Rb3NaAg2Sb2 (space group Pm)
functional: ML-GW (G0W0 from r2SCAN)
predicted band gap with spin-orbit coupling: 1.82 eV